Neither calculated nor measured, every value below is a machine-learned model's estimate of what the named method would find. Some random noise has been added.

Note on the C interstitial at the plane of contact between NiSi and SiGe (110) (remark: an idealized interface): dopant segregation energy with ML-estimated r²SCAN is -2.0 eV.
If ML-estimated r²SCAN is used for interstitial Al at the ScPd₃ (relaxed from COD 1523568)/Si (111) interface (remark: an idealized interface), the resulting dopant segregation energy (best interface site relative to the semiconductor interior, negative if the interface is preferred) is -3.7 eV.
We report the ML-estimated r²SCAN segregation energy (best interface site versus semiconductor bulk, negative values favour pile-up) for an interstitial vanadium atom at the junction of Zr₃In (relaxed from COD 1539279) and Si (001) (remark: an idealized interface) as -2.24 eV.
Checked the ML-estimated r²SCAN best-site segregation energy (interface minus semiconductor interior) for an interface between Er₃Si₅ (AlB2 type with ordered vacancies) and Ge (001) containing an extra Nb atom between lattice sites (remark: an idealized interface) and got -2.32 eV.
With the ML-estimated r²SCAN functional, the minimum segregation energy (interface minus semiconductor interior, at the most favourable site) for the Os (hcp)/Si (001) interface with In substituting for Si (remark: an idealized interface) works out to -1.6 eV.
The predicted segregation energy (energy change on moving the dopant from inside the semiconductor to its most stable interface site) for a single Li interstitial at the boundary between Si (110) and a film of TaC (remark: an idealized interface), using ML-estimated r²SCAN, is about -1.10 eV.
Estimated interface segregation energy for As substituting for Si at the SiGe (001) face beneath a layer of V₃Si (remark: an idealized interface) (ML-estimated r²SCAN): -1.16 eV.
The ML-estimated r²SCAN result for the solute segregation energy (energy with the dopant at its preferred interface site less that with it in the semiconductor) of Zr at an interstitial site where Y₅Ge₃ meets Si (001) (remark: an idealized interface) is -0.8 eV.
According to ML-estimated r²SCAN, the bulk-to-interface transfer energy (dopant energy at the best interface site minus that in the semiconductor) for Pt at an interstitial site in the interfacial region of VRh (relaxed from COD 1523175)/Ge (001) (remark: an idealized interface) equals about -1.24 eV.
